Q: What does ML-DFT (r2SCAN) give for Sr9La6Al6Tc4O35 (Immm, no. 71)?
A: The modulus of elasticity in shear is 99 GPa.

Task: estimate the ML-r²SCAN+U+rVV10 result for Cu2MgV2O8 (P-1).
Answer: predicted VBM–CBM gap 2.06 eV

Q: What does ML-r²SCAN+U and HSE06 give for K2Mn3V2P2O14 (P2_1/c, no. 14)?
A: The optical permittivity ε_opt is 2.99.

Q: What does ML-r²SCAN+rVV10, quasi-harmonic to first order give for Ca3Al2As4 (C2/m, no. 12)?
A: The average linear CTE at room temperature (r2SCAN) is 12.3 ppm/K.

Task: estimate the ML-DFT (r2SCAN) result for a-Al2O3-La2O3-Y2O3 (19 mol% La2O3 and 6 mol% Y2O3, balance Al2O3) (remark: a learned potential made the glass).
Answer: static dielectric constant 12.4

Q: What does ML-DFT (r2SCAN) give for crystalline Hf3Cu on amorphous HfO2 (remark: a learned potential made the glass)?
A: The unrelaxed W_sep is 3.95 J/m^2.

Q: What does ML-hybrid DFT (HSE06) give for CsSnGeSbTe (P4_2, no. 77)?
A: The predicted VBM–CBM gap is 1.27 eV.

Task: estimate the ML-r²SCAN+rVV10 result for In(101) in contact with SrF2(111) (fluorite type) (remark: this method failed a lab check).
Answer: interface separation energy 0.31 J/m^2

Task: estimate the ML-DFT (r2SCAN) result for the (0001) Hf4ZnN2 surface (R-3m, no. 166).
Answer: surface energy per unit area 1.82 J/m^2

Task: estimate the ML-DFT (r2SCAN) result for the (111) CsBaAlF6 surface (P2_1/c, no. 14).
Answer: surface energy per unit area 0.39 J/m^2

Task: estimate the ML-r²SCAN+rVV10 result for amorphous Si51Y39Al10 oxynitride with 50% N (remark: a learned potential made the glass).
Answer: formation energy E_f -2.38 eV atom⁻¹

Task: estimate the ML-hybrid DFT (HSE06) result for SrAs4PbF24 (I-42m, no. 121).
Answer: predicted VBM–CBM gap 7.39 eV